Surrogate-model predictions

## P-3m1 Pd3P2S8(0001) on P63/mmc BN(0001)
ML-r²SCAN+rVV10 results
work of separation: 0.2 J/m²

## CuGaS₂ (110) (I4̄2d) on a Zn₂V₂O₇ (110) (C2/m) substrate
ML-r²SCAN+rVV10 results
work of separation: 0.6 J/m²

## Nb (110) (Im3̄m) on a Ta₂Si (101) (I4/mcm) substrate
ML-r²SCAN+rVV10 results
work of separation: 4.2 J/m²

## Fd-3m LiZn(111) on Im-3m W(111)
ML-r²SCAN+rVV10 results
work of separation: 3.7 J/m²

## RbHoO₂ (101̄4) (R3̄m) on a MgMoN₂ (101̄0) (P6₃/mmc) substrate
ML-r²SCAN+rVV10 results
work of separation: 1 J/m²

## YSi₂ (112̄0) (P6/mmm) on a NbSe₃ (101̄) (P2₁/m) substrate
ML-r²SCAN+rVV10 results
work of separation: 0.6 J/m²

## AlB₂ (0001) (P6/mmm) on an Ag₂SeO₄ (001) (Fddd) substrate
ML-r²SCAN+rVV10 results
remark: this method failed a lab check: work of separation
work of separation: 4.8 J/m²

## P63/mmc Hf(0001) on I-42d AgAlTe2(103)
ML-r²SCAN+rVV10 results
remark: this method failed a lab check: work of separation
work of separation: 2.3 J/m²

## V(110) on Si-ended Mo5Si3(110) (W5Si3 structure)
ML-r²SCAN+rVV10 results
remark: this method has passed no lab check, and failed one on pairs that react
work of separation: 4.9 J/m²

## Ge₂ON₂ (100) (Cmc2₁) on a BeAl₂O₄ (101) (Pnma) substrate
ML-r²SCAN+rVV10 results
work of separation: 2.9 J/m²

## P6/mmm LaCu2(10-10) on Pmmn Cu3Sn(021)
ML-r²SCAN+rVV10 results
work of separation: 2.6 J/m²

## TbMg (100) (Pm3̄m) on a BiInO₃ (100) (Pna2₁) substrate
ML-r²SCAN+rVV10 results
remark: this method failed a lab check: work of separation
work of separation: 3.7 J/m²